crystal  symmetry  system  functional  remark  result
tetragonal Ti2PrSi2 (110) surface  #127  -  an ML model of the study of adsorption in HSE06+D4 (starting from r2SCAN's structures)  -  O* adsorption energy ΔE_ads (hybrid DFT, HSE06+D4) -3.2 eV
BaSn0.25Ti0.75O3/SrZrO3 interface on a (001) SrTiO3 substrate  -  -  an ML model of a dielectric-dependent hybrid + SOC  this method failed a lab check  hole barrier from BaSn0.25Ti0.75O3 into SrZrO3 0.5 eV
Al2CS  I-42d  -  ML-r2SCAN+rVV10  -  direction-averaged phonon thermal conductivity of the isotopically pure crystal at 300 K from the Boltzmann transport equation with r2SCAN 63 W/(m·K)
Os(0001) bonded to V2O5(001)  -  -  ML-r2SCAN+rVV10  this method failed a lab check  ideal work of separation 1.1 J m⁻²
triclinic CoBiTeO6  #2  neutral oxygen monovacancy, under oxygen-rich conditions  ML-r2SCAN+U  -  energy of formation 2.2 eV
amorphous C70H11Ta13O6 at 2.649 g/cm³  -  -  ML-r2SCAN+rVV10  a learned potential made the glass  modulus of elasticity in tension 344 GPa
amorphous Ta57As33Zr10 oxide  -  -  ML-r2SCAN+rVV10  a learned potential made the glass  mass density 6.2 g/cm³
cubic Ag4Sn3Te8  #213  -  ML-r2SCAN+rVV10  -  estimated E_gap 0.1 eV
tetragonal RbLaW2O8 (rubidium lanthanum tungstate)  #82  -  ML-r2SCAN meta-GGA  -  ε(0) 11
glassy Y2O3-SiO2-Al2O3 (34.7 mol% SiO2 and 10.7 mol% Al2O3, balance Y2O3)  -  -  an ML model of a learned potential  -  mass density 4.4 g/cm³
amorphous Nb50Ti41Zr9 oxide  -  -  ML-r2SCAN+rVV10  a learned potential made the glass  modulus of elasticity in tension 93 GPa
monoclinic SrBi3  #12  -  ML-r2SCAN+rVV10  -  estimated E_gap 0.0 eV
2L-Na2Sn(OH)6  -  -  ML-r2SCAN+rVV10  this method failed a lab check  W_sep 0.43 J m⁻²
triclinic Ba2YGaO5 (032) surface  #2  -  ML-r2SCAN meta-GGA  -  specific surface energy 1.0 J m⁻²
triclinic KSO4·H2O  #2  -  ML-r2SCAN and HSE06  -  clamped-ion dielectric permittivity ε(∞) 2.1
VTe2–monolayer GaSe interface  -  -  ML-r2SCAN+rVV10 with HSE06 band edges  this method failed a lab check  Schottky barrier Φ_n 1.4 eV